Surrogate-model predictions for real and hypothetical materials.

ML-r2SCAN with HSE06's shift run on amorphous Si39Ti27Hf21Sr13 oxide (remark: a learned potential made the glass; this method failed a lab check) finished: refractive index at 633 nm = 1.845
ML-DFT-r2SCAN run on ScNiIrIn (#216) finished: absorption of a small sphere in water (700 to 1350 nm) = 7.39 μm²/μm³
ML-DFT-r2SCAN run on Zr4C3S (#194) finished: states at the Fermi level = 0.155 per eV per atom
ML-DFT-r2SCAN run on CaLaBPt (Pmma) finished: reflectance (650 nm) = 56.0 %
ML-r2SCAN shifted to the HSE06 gap run on Na3CuTe2 (#72) finished: onset of direct absorption at 1 per μm = 2.52 eV
ML-r2SCAN+rVV10 run on amorphous Sb61N39 (at.%, ρ = 2.512 g/cm³) (remark: a learned potential made the glass; the potential biases the coordination) finished: mean coordination = 3.2
ML-DFT-r2SCAN run on Ba6Sc2Te3O18 (#71), 300 K finished: lattice thermal conductivity (c) = 3.01 W/(m K)
ML-r2SCAN+rVV10 run on La4Sb3Se (#65) finished: daylight through a 10 nm film = 43.0 %
ML-DFT-r2SCAN run on Cu2CrO4F2 (Pbcn) finished: magnetisation = 0.002 T
ML-r2SCAN+rVV10 run on N2H4·H2O (P3121) finished: Young's modulus = 21.3 GPa
ML-DFT-r2SCAN run on Ba3B2N4 (#71) finished: reflectance below the gap = 0.128
ML-r2SCAN+rVV10 run on Ca2ZnSbAs (#36), 300 K finished: tunnelling percent of conductivity = 6.1
ML-DFT-r2SCAN run on Mg3Au2Zn4 (C2/m) finished: lowest plasmon = 11.2 eV
ML-DFT-r2SCAN run on Rb5Pr4Si4O16F (I-4) finished: mean phonon frequency = 358 cm-1
ML-DFT-r2SCAN run on MgCrGa6O6 (P-4) finished: states at Fermi level = 0.084 per eV per atom
ML-r2SCAN+rVV10 and r2SCAN run on FrRb3At4Br2Cl6 (#15) finished: total infrared intensity = 1645 km/mol
ML-DFT-r2SCAN run on PtTe2P2 (#14) finished: states at Fermi level = 0.195 per eV per atom
ML-DFT-r2SCAN run on Zr9NbZnIn3N12 (P-6m2) finished: absorption of a small sphere in water (700 to 1350 nm) = 5.84 μm²/μm³
ML-DFT-r2SCAN run on EuCuPb (#194) finished: interband ε2 (1 eV) = 20.5
ML-DFT-r2SCAN run on Ac2BiAs2 (#139) finished: interband ε2 (5 eV) = 9.3
ML-DFT-r2SCAN run on Bi2ZrS5 (#62), (001) surface plane, from the bulk band edges finished: electron affinity = 4.66 eV
ML-r2SCAN and PBEsol+U run on Te2MnS4 (#12) finished: birefringence = 1.214
ML-DFT-r2SCAN run on MoMnPdRh (#119) finished: universal anisotropy index = 0.97
ML-DFT-r2SCAN run on Mn4SbP (#123) finished: interband ε2 (0.75 eV) = 28.7
ML-DFT-r2SCAN run on KGe2P3 (#63) finished: hole density of states mass = 1.32 m_e
ML-DFT-r2SCAN run on Sc4ZnSnN2 (#187) finished: interband ε2 (0.5 eV) = 42.4
ML-DFT-r2SCAN run on Y8PSe3S4 (#166), (01-12) surface plane finished: tensile surface stress averaged over directions = 1.67 N/m
ML-DFT-r2SCAN run on Ca2P2S6 (#14) finished: predicted gap slope with log volume = 0.19 eV
ML-DFT-r2SCAN run on Ba7Ga15Cu14S (#62) finished: highest phonon frequency = 256 cm-1
ML-r2SCAN+rVV10 run on LiGaGeSe4 (#82) finished: electron density of states mass = 1.15 m_e
ML-r2SCAN+rVV10 run on GdI2Br (#12) finished: vibrational free energy (100 K) = 3.4 meV/atom
ML-DFT-r2SCAN run on MgFe2Se4 (#2) finished: distance to the next valence band = 0.146 eV